Q: What does ML-r²SCAN+rVV10 give for YTe2 in P-1?
A: The predicted band gap is 0.48 eV.

Q: What does ML-r2SCAN give for La28Y32In11Sn9 in Cm?
A: The bulk modulus is 44.9 GPa.

Q: What does ML-PBE0 give for As2TeS2 in Cmc21?
A: The formation energy is -0.04 eV per atom.

Task: estimate the ML-r²SCAN+rVV10 result for K6YZr2TlTe6Se3 in P-1.
Answer: shear modulus 11.0 GPa

Task: estimate the ML-r2SCAN result for Be3Zn2Si2Sn2Ru12 in P31m.
Answer: shear modulus 108 GPa

Q: What does ML-r²SCAN+U give for Li2NiF4 in P4122 (at 300 K)?
A: The isotopically pure lattice thermal conductivity is 5.8 W/(m K).

Task: estimate the ML-r²SCAN with HSE06 band edges result for S incorporated on the O sublattice in Zn7NiO8 in P3m1 (remark: further charges may be stable).
Answer: transition level above valence band (+1/0) 0.35 eV

Q: What does ML-r2SCAN give for non-crystalline Si0.84Al0.16O0.731N0.792 (remark: a learned potential made the glass)?
A: The static dielectric constant is 6.96.

Task: estimate the ML-r²SCAN+rVV10, quasi-harmonic to first order result for Cd2Cu3As5S5 in P-31m.
Answer: mean linear thermal expansion at 300 K by r2SCAN 10.5 10⁻⁶/K

Q: What does ML-r²SCAN+rVV10 with HSE06 band edges give for the SrF2(110)/Ca2Ge(011) interface?
A: The valence offset (film less substrate) is -7.25 eV.

Task: estimate the ML-r²SCAN+rVV10 with HSE06 band edges result for Rh(001)/bixbyite-type Sc2O3(110).
Answer: electron barrier 2.64 eV

Task: estimate the ML-HSE06 result for non-crystalline Ge34Sb30Te29Se7 (remark: a learned potential made the glass).
Answer: predicted gap without tail states 1.23 eV

Q: What does ML-r2SCAN give for Y5RuV in P4/mmm?
A: The formation energy is -0.05 eV per atom.

Task: estimate the ML-r2SCAN result for the (10-11) surface of AuPt4B in P6/mmm.
Answer: surface energy 1.48 J/m²

Q: What does ML-r2SCAN give for the (10-1) surface of C10H22O2Sn in P-1?
A: The ionization energy is 4.52 eV.

Task: estimate the ML-r2SCAN result for C30H46 in P-1.
Answer: predicted band gap 3.54 eV

Task: estimate the ML-r2SCAN result for a neutral missing Y atom in SnY in Pm-3m (under yttrium-rich conditions).
Answer: formation energy 1.16 eV

Task: estimate the ML-r2SCAN result for TaRhP in P-62m.
Answer: predicted band gap 0.00 eV

Task: estimate the ML-r2SCAN result for the (0001) face of InSiBr in R-3m.
Answer: ionization energy 5.34 eV

Task: estimate the ML-r2SCAN result for Sr3LaSi2Sn6Rh12 in P3m1.
Answer: shear modulus 48.8 GPa

Q: What does ML-r²SCAN+rVV10 give for PuCuNaTe3 in Cmcm?
A: The predicted band gap is 0.00 eV.

Q: What does ML-r2SCAN give for GeCr5F12 in Cmmm?
A: The formation energy is -2.54 eV per atom.

Q: What does ML-r²SCAN+rVV10 with HSE06 band edges give for Ba3In2O6(001) with a NbPd3(101) overlayer (remark: this method failed a lab check)?
A: The electron barrier is -0.38 eV.

Task: estimate the ML-r2SCAN result for Cd in W at 600 K.
Answer: free energy of segregation to grain boundaries -1.45 eV

Q: What does ML-r²SCAN+D4 give for Zr5Te10Se2S3 in P-1?
A: The predicted band gap is 0.11 eV.

Task: estimate the ML-r²SCAN, quasi-harmonic to first order result for Zr3In2C2Bi2 in R-3m.
Answer: mean linear thermal expansion at 300 K by r2SCAN 12.7 10⁻⁶/K

Q: What does ML-r²SCAN+rVV10 give for non-crystalline Ag18Ge14Te68 (remark: a learned potential made the glass)?
A: The formation energy is 0.06 eV/atom.

Task: estimate the ML-r²SCAN+rVV10 result for the (100) surface of Ac2La3Mg6Zn9O20 in C2/m.
Answer: work function 3.18 eV

Q: What does ML-HSE06+SOC give for the InxGa1−xP (x = 0.25)/GaAs1−xPx (x = 0.125) heterojunction, strained to GaAs (001) (remark: this method failed a lab check)?
A: The electron barrier from the first layer into the second is -0.18 eV.

Task: estimate the ML-r2SCAN result for non-crystalline 59.2BaO·26.1Ta2O5·14.8Al2O3 (remark: a learned potential made the glass).
Answer: static dielectric constant 13.0

Q: What does ML-r2SCAN give for CaMg4Ga in F-43m?
A: The plasma frequency is 4.58 eV.

Task: estimate the ML-r2SCAN result for the (001) face of scheelite europium vanadate.
Answer: ionization energy 7.20 eV